Estimated by a model fitted to DFT

ML-predicted r²SCAN+rVV10 run on X1-La2SiO5(100) on a HfO2(010) (Pbca) substrate finished: work of separation = 1.79 J m⁻²
ML-predicted r²SCAN+rVV10 run on hexagonal LaZn5(0001) on a B2 ErMg(110) substrate finished: work of separation = 2.68 J m⁻²
ML-predicted r²SCAN+rVV10 run on AlB2-type YSi2(10-10) on a cubic NaBr(110) substrate (remark: this method failed a lab check: work of separation) finished: work of separation = 0.36 J m⁻²
ML-predicted r²SCAN+rVV10 run on orthorhombic Pd3S(001) on a rutile RuO2(110) substrate finished: work of separation = 1.49 J m⁻²
ML-predicted r²SCAN+rVV10 run on hexagonal Pt2Ge(11-21) on a cubic ScAuSn(110) substrate (remark: this method failed a lab check: work of separation) finished: work of separation = 2.82 J m⁻²
ML-predicted r²SCAN+rVV10 run on fluorite-type PrH2(111) on a cubic HfO2(111) substrate (remark: this method failed a lab check: work of separation) finished: work of separation = 1.22 J m⁻²
ML-predicted r²SCAN+rVV10 run on trigonal Sm2O2Se(01-11) on a trigonal CaZn2P2(10-11) substrate finished: work of separation = 1.06 J m⁻²
ML-predicted r²SCAN+rVV10 run on Fm-3m DyH2(110) on Pnma BaCu2S2(001) (remark: this method failed a lab check: work of separation) finished: work of separation = 1.81 J m⁻²
ML-predicted r²SCAN+rVV10 run on orthorhombic FeAl3Si2(100) on a cubic RbCaF3(100) substrate (remark: this method failed a lab check: work of separation) finished: work of separation = 0.65 J m⁻²
ML-predicted r²SCAN+rVV10 run on P63/mmc Dy(0001) on R-3m Sb(0001) finished: work of separation = 1.52 J m⁻²
ML-predicted r²SCAN+rVV10 run on tetragonal BaSe3(001) on a tetragonal SrO2(001) substrate finished: work of separation = 0.26 J m⁻²
ML-predicted r²SCAN+rVV10 run on Au(001) on WO3(−101) (remark: this method failed a lab check: a work of adhesion's change between two substrates) finished: work of separation = 0.48 J m⁻²
ML-predicted r²SCAN+rVV10 run on tetragonal HfH2(101) on a trigonal Ti2O(10-10) substrate finished: work of separation = 3.57 J m⁻²
ML-predicted r²SCAN+rVV10 run on fcc Pt(100) on a rhombohedral NaTmS2(10-14) substrate (remark: this method failed a lab check: work of separation) finished: work of separation = 1.99 J m⁻²
ML-predicted r²SCAN+rVV10 run on cubic CuI(111)A on a trigonal CaCd2P2(0001) substrate finished: work of separation = 0.74 J m⁻²
ML-predicted r²SCAN+rVV10 run on NaCl-type NdTe(100) on a bcc Na(100) substrate finished: work of separation = 0.43 J m⁻²
ML-predicted r²SCAN+rVV10 run on tetragonal CuAl2(101) on an orthorhombic InS(100) substrate (remark: this method failed a lab check: work of separation) finished: work of separation = 0.98 J m⁻²
ML-predicted r²SCAN+rVV10 run on α-Pt2Si(112) on a monazite-type LaVO4(010) substrate (remark: this method failed a lab check: work of separation) finished: work of separation = 0.79 J m⁻²
ML-predicted r²SCAN+rVV10 run on Rh(001) on N-ended TaN(0001) (tungsten carbide structure) (remark: this method has passed no lab check, and failed one on pairs that react) finished: work of separation = 3.75 J m⁻²
ML-predicted r²SCAN+rVV10 run on Al(001) on PdSi(011) (remark: this method has passed no lab check, and failed one on pairs that react) finished: work of separation = 2.25 J m⁻²
ML-predicted r²SCAN+rVV10 run on P63/mmc Er(0001) on C2/m Ga4GeO8(001) (remark: this method failed a lab check: work of separation) finished: work of separation = 3.81 J m⁻²
ML-predicted r²SCAN+rVV10 run on Os(0001) on Zr-ended ZrB2(0001) (remark: this method has passed no lab check, and failed one on pairs that react) finished: work of separation = 5.55 J m⁻²
ML-predicted r²SCAN+rVV10 run on Ta(110) on rock salt-structured TaN(110) (remark: this method has passed no lab check, and failed one on pairs that react) finished: work of separation = 4.33 J m⁻²
ML-predicted r²SCAN+rVV10 run on orthorhombic HfSi2(010) on a tetragonal WSi2(001) substrate finished: work of separation = 3.58 J m⁻²